Within ML-r²SCAN+U+rVV10, Ba(H3PO4)2(H2PO4)2 in P-1 is found to have a 33 component of the elastic stiffness tensor in Voigt notation of 48 GPa.
Ca2TeO5 in C2 was studied in ML-r2SCAN, where its ω_LO,max equals 776 cm-1.